Approximate values from a learned model for real and hypothetical materials:

[ML-r2SCAN+rVV10] TeS2 (C2), at 300 K: lattice thermal conductivity (c) = 4 W/(m K)
[ML-DFT-r2SCAN] CsFeV₂O₇ (#26), at 300 K: lattice thermal conductivity (c) = 0.9 W/(m K)
[ML-DFT-r2SCAN] Sr2OS (Pmmn), at 300 K: lattice thermal conductivity (c) = 4 W/(m K)
[ML-DFT-r2SCAN] Cu₂HgPSe₃S (#8), at 300 K: lattice thermal conductivity (c) = 0.7 W/(m K)
[ML-DFT-r2SCAN] CuPaSe₃ (#63), at 300 K: lattice thermal conductivity (c) = 2.2 W/(m K)
[ML-DFT-r2SCAN] KI₃O₈ (#81), at 300 K: lattice thermal conductivity (c) = 0.8 W/(m K)
[ML-DFT-r2SCAN] Y₃Al₂Ni₂Bi₃S₁₄ (#82), at 300 K: lattice thermal conductivity (c) = 0.8 W/(m K)
[ML-r2SCAN+rVV10] KAcTiS4 (P21/m), at 300 K: lattice thermal conductivity (c) = 0.6 W/(m K)